ML-r²SCAN+rVV10 gives the nickel(100)/monolayer tin monosulfide contact an unrelaxed work of separation W_sep of 2.8 J/m2. ML-r²SCAN+rVV10 predicts that BiBa3As (P21/c) has an estimated electronic band gap of 0.8 eV. ML-r2SCAN predicts that the Al_Ge–Ge_Al double antisite in Ge4Al (P213) (charge: 0) has a site-exchange energy for two neighboring atoms of 0.2 eV. ML-r²SCAN and PBEsol+U gives In3FeS4 (P-1) a clamped-ion dielectric permittivity ε(∞) of 11. ML-r2SCAN predicts that Rb2SnI6O18 (R-3) has an elastic shear modulus of 21 GPa. ML-r²SCAN+rVV10 predicts that a film of fluorite-type PtIn2(111) on rhombohedral NaInSe2(01-12) (remark: this method failed a lab check) has a work of separation of 0.7 J/m2. ML-r²SCAN+rVV10 predicts that Tl4Sm3Ba4PSe4S12 (P-1) has a hole effective mass mh* of 1.6 m_0. ML-r²SCAN+rVV10 predicts that GaLa(021) (Cmcm) has a work function of 2.6 eV. ML-r2SCAN predicts that Mo5Y36SeO72 (P-1) has an estimated electronic band gap of 2.6 eV. ML-HSE06 + SOC predicts that the junction between Al0.625Ga0.375Sb and Zn0.5625Cd0.4375Te, strained to GaSb (110) (remark: this method failed a lab check) has a barrier height for electrons going from Al0.625Ga0.375Sb to Zn0.5625Cd0.4375Te of -0.1 eV. ML-r2SCAN predicts that Ni4Ti3Ge4(100) (Immm) has a γ_surf of 2.0 J/m2. ML-r²SCAN+rVV10 gives melt-quenched amorphous Ti-Hf-Na-O-N (cation ratio Ti:Hf:Na = 54:30:16, N/(N+O) = 0.19) (remark: a learned potential made the glass) an energy of formation ΔEf of -3.0 eV/atom. ML-r2SCAN predicts that an amorphous SiO2/HfO2 stack with an oxide layer whose cations are 75% lead and 25% scandium (remark: a learned potential made the glass; this method failed a lab check; the HfO2 is largely crystalline) has a threshold voltage shift ΔVth of -0.76 V. ML-r²SCAN+rVV10 with HSE06 band edges predicts that Fm-3m LiF(100) on P4/nmm LaOCl(001) has a barrier height for holes going from LiF to LaOCl of -1.5 eV. ML-r²SCAN+rVV10 predicts that the La_Te–Te_La double antisite in La2Te3 (dilanthanum tritelluride) (Pnma) (charge: 0) has a site-exchange energy for two neighboring atoms of 5.5 eV. ML-r²SCAN with HSE06 band edges predicts that Va_Rb in RbBS3 (P21/c) (remark: further charges may be stable) has a (0/-) thermodynamic transition level above the valence band edge of 0.7 eV. ML-r²SCAN+U+rVV10 predicts that GeS2O6F2 (P-3) (T = 300 K) has an isotopically pure κph of 1.4 W/(m·K). ML-r²SCAN+rVV10 gives ScMgTmCS2 (P3m1) (remark: without LO-TO splitting) a maximum zone-center phonon frequency (no LO-TO splitting) of 560 1/cm. ML-r²SCAN+rVV10 predicts that a film of C40 niobium digermanide (0001) on tetragonal HgCdTe2(100) [zincblende (110)] (remark: this method failed a lab check) has a work of separation of 1.1 J/m2. ML-r²SCAN with HSE06 band edges predicts that a Pt7Cu/Ga2AsSb(110) Schottky junction (remark: this method failed a lab check) has a barrier height ΦBn of 0.2 eV. ML-r2SCAN gives Tl on AlGaN2(000-1) an areal energy density of the interface of 2.1 J/m2. ML-r²SCAN+rVV10 gives a film of cubic calcium(110) on cubic aluminum phosphide (100) (remark: this method failed a lab check) a work of separation of 2.3 J/m2. ML-r²SCAN+rVV10 predicts that melt-quenched amorphous Ga–Sb–S (10 at.% Ga, 25 at.% Sb and 65 at.% S) (remark: a learned potential made the glass) has a Young's modulus E of 23 GPa. ML-r2SCAN predicts that the Y_Te–Te_Y double antisite in Y2O2Te (yttrium oxytelluride) (I4/mmm) (charge: 0) has a site-exchange energy for two neighboring atoms of 10.6 eV. ML-r2SCAN gives CuGa3Li2Si2As3P3 (P1) a high-frequency dielectric constant ε∞ (r2SCAN) of 11. ML-r²SCAN+rVV10 gives La2Na4S (C2/m) an elastic shear modulus of 7 GPa. ML-r2SCAN gives an amorphous SiO2/HfO2 stack with an oxide layer whose cations are 50% gallium and 50% samarium (remark: a learned potential made the glass; this method failed a lab check; the HfO2 is largely crystalline) a threshold voltage shift ΔVth of -0.25 V. ML-r2SCAN gives AlNb3Ag4Y2 (P-4m2) a ħω_p of 3.3 eV. ML-HSE06 + SOC gives the junction between Al0.5Ga0.5As0.75P0.25 and In0.25Al0.75As0.375P0.625, strained to InP (001) (remark: this method failed a lab check) a barrier height for holes going from Al0.5Ga0.5As0.75P0.25 to In0.25Al0.75As0.375P0.625 of 0.3 eV. ML-r2SCAN predicts that Zn5Se3Br4 (C2/m) has a me* of 0.26 m_0. ML-r2SCAN predicts that Y3Au on amorphous Al2O3 with 7 O/nm² between them (remark: a learned potential made the glass; this method failed a lab check) has an eWF of 3.2 eV. ML-DD-RSH-CAM gives As_Cr in CrAl3Y2S9 (R3) (remark: further charges may be stable) a (+/0) thermodynamic transition level above the valence band edge of 1.7 eV.